Values estimated by a neural network (not calculations)

Al₃Zr in Pm-3m, (100)-oriented surface
functional: ML-r²SCAN+rVV10
work function: 4.28 eV

GaHf2SbN4 in P63/mmc, (10-12) surface
functional: ML-DFT-PBEsol
work function: 3.99 eV

Fe₂SmGe₅ in C222, (011)-oriented surface
functional: ML-DFT-r2SCAN
work function: 4.32 eV

ZnTh₂Sb₄ in P-4m2, (110)-oriented surface
functional: ML-r²SCAN+rVV10
work function: 4.21 eV

Pt2CuZn8 in Immm, (114) surface
functional: ML-DFT-r2SCAN
work function: 4.59 eV

SnInPd₄Ba₂ in P-3m1, (10-12)-oriented surface
functional: ML-DFT-r2SCAN
work function: 3.22 eV

Mo3FeGe3 in Cmcm, (114) surface
functional: ML-DFT-r2SCAN
work function: 4.53 eV

Zr₂Si₃ in Pmmn, (112)-oriented surface
functional: ML-DFT-r2SCAN
work function: 4.17 eV